Estimates for ideal, clean interfaces

{"formula": "tetragonal ZrH2(101) on top of hexagonal Nb2AlC(0001)", "xc": "ML-predicted r2SCAN+rVV10", "ideal work of separation [J m-2]": 3.33}
{"formula": "rhombohedral Ti8C5(01-12) on top of tetragonal AgInS2(101)", "xc": "ML-predicted r2SCAN+rVV10", "remark": "this method failed a lab check: work of separation", "ideal work of separation [J m-2]": 2.48}
{"formula": "hexagonal HfB2(10-11) on top of cubic GaSb(111)A", "xc": "ML-predicted r2SCAN+rVV10", "remark": "this method failed a lab check: work of separation", "ideal work of separation [J m-2]": 1.8}
{"formula": "Ir(111) in contact with Sn-terminated 211 MAX-structured Ti2SnC(0001)", "xc": "ML-predicted r2SCAN+rVV10", "remark": "this method has passed no lab check, and failed one on pairs that react", "ideal work of separation [J m-2]": 3.68}
{"formula": "orthorhombic LaScO3(001) on top of cubic GaAs(110)", "xc": "ML-predicted r2SCAN+rVV10", "ideal work of separation [J m-2]": 1.32}
{"formula": "Pm-3m YbPd(111) on P21/c MoO2(100)", "xc": "ML-predicted r2SCAN+rVV10", "ideal work of separation [J m-2]": 1.77}
{"formula": "monoclinic Ir4Si5(001) on top of cubic HoAs(100)", "xc": "ML-predicted r2SCAN+rVV10", "ideal work of separation [J m-2]": 1.84}
{"formula": "cubic HoS(100) on top of cubic Al(100)", "xc": "ML-predicted r2SCAN+rVV10", "ideal work of separation [J m-2]": 1.47}
{"formula": "Fddd SrN6(011) on R-3m RbTbS2(10-14)", "xc": "ML-predicted r2SCAN+rVV10", "ideal work of separation [J m-2]": 0.32}
{"formula": "orthorhombic Ta5B6(010) on top of cubic MgSe2(100)", "xc": "ML-predicted r2SCAN+rVV10", "remark": "this method failed a lab check: work of separation", "ideal work of separation [J m-2]": 1.38}
{"formula": "rhombohedral Ba3P2O8(0001) on top of hexagonal K3P(10-10)", "xc": "ML-predicted r2SCAN+rVV10", "ideal work of separation [J m-2]": 0.79}
{"formula": "tetragonal MnPt(101) on top of hexagonal ScB2(0001)", "xc": "ML-predicted r2SCAN+rVV10", "ideal work of separation [J m-2]": 4.61}
{"formula": "Fm-3m Ir2P(100) on P21/c Ba2TiO4(001)", "xc": "ML-predicted r2SCAN+rVV10", "remark": "this method failed a lab check: work of separation", "ideal work of separation [J m-2]": 1.18}
{"formula": "cubic LuPd(110) on top of trigonal ZrTe2(0001)", "xc": "ML-predicted r2SCAN+rVV10", "ideal work of separation [J m-2]": 1.56}
{"formula": "cubic NiSi2(111) on top of hexagonal GaN(10-10)", "xc": "ML-predicted r2SCAN+rVV10", "remark": "this method failed a lab check: work of separation", "ideal work of separation [J m-2]": 2.2}
{"formula": "hexagonal TiB2(10-11) on top of tetragonal TaRu(101)", "xc": "ML-predicted r2SCAN+rVV10", "ideal work of separation [J m-2]": 4.27}
{"formula": "hexagonal Cd(10-10) on top of orthorhombic V3B4(001)", "xc": "ML-predicted r2SCAN+rVV10", "ideal work of separation [J m-2]": 2.71}
{"formula": "cubic NdHg(111) on top of cubic TbNiSb(100)", "xc": "ML-predicted r2SCAN+rVV10", "remark": "this method failed a lab check: work of separation", "ideal work of separation [J m-2]": 2.27}
{"formula": "orthorhombic Bi2TeO6(110) on top of tetragonal Cu2CdSnS4(001)", "xc": "ML-predicted r2SCAN+rVV10", "ideal work of separation [J m-2]": 0.7}
{"formula": "hexagonal NiSb(10-11) on top of orthorhombic VB(010)", "xc": "ML-predicted r2SCAN+rVV10", "ideal work of separation [J m-2]": 3.96}
{"formula": "Pnma Cr3C2(001) on Fd-3m LaMg2(100)", "xc": "ML-predicted r2SCAN+rVV10", "ideal work of separation [J m-2]": 2.75}
{"formula": "hexagonal Tc(10-10) on top of cubic HfPdSn(100)", "xc": "ML-predicted r2SCAN+rVV10", "remark": "this method failed a lab check: work of separation", "ideal work of separation [J m-2]": 3.16}
{"formula": "tetragonal ZrS(001) on top of cubic YIr2(110)", "xc": "ML-predicted r2SCAN+rVV10", "ideal work of separation [J m-2]": 2.7}
{"formula": "cubic Cu2O(111) on top of cubic CoO(100)", "xc": "ML-predicted r2SCAN+rVV10", "ideal work of separation [J m-2]": 1.28}